A fitted model's guesses for known or invented materials:

lead palladium oxide (No. 139), N on the O site by ML-HSE06 hybrid DFT (remark: further charges may be stable) → transition level above valence band (+1/0) 0.12 eV
TiBa2S4 (No. 62), Ho on the Ba site by ML-HSE06 hybrid DFT (remark: further charges may be stable; 4f levels left out) → transition level above valence band (+1/0) 2.55 eV
CaSr2Se3 (No. 164), Se on the Sr site by ML-r²SCAN+rVV10 with HSE06 band edges (remark: further charges may be stable) → transition level above valence band (+1/0) 0.54 eV
C7H10Al3FNO12As3 (P-1), H vacancy by ML-r²SCAN+rVV10 with HSE06 band edges (remark: further charges may be stable) → transition level above valence band (+1/0) 1.77 eV
ZnGeSb2 (No. 122), Sb on the Zn site by ML-HSE06 hybrid DFT (remark: further charges may be stable) → transition level above valence band (+1/0) 0.56 eV
LiI·2H2O (P21/c), H vacancy by ML-r²SCAN+rVV10 with HSE06 band edges (remark: further charges may be stable) → transition level above valence band (+1/0) 1.24 eV
NaAg5Te3 (P42/mnm), La on Ag's site by ML-DD-RSH-CAM (remark: further charges may be stable) → transition level above valence band (+1/0) 0.48 eV
C18H19N (C2), B on C's site by ML-r²SCAN with HSE06 band edges (remark: further charges may be stable) → transition level above valence band (+1/0) 0.54 eV